Task: estimate the ML-r²SCAN result for a neutral Ra vacancy in RaMnSbF in Cmcm (Ra-rich).
Answer: ΔE$_{f}$ 4.7 eV

Task: estimate the ML-r²SCAN result for a neutral O vacancy ($\mathrm{V_{O}}$) in NaLiY$_{7}$Ir$_{16}$O$_{49}$ in P31m (under oxygen-rich conditions).
Answer: ΔE$_{f}$ 1.4 eV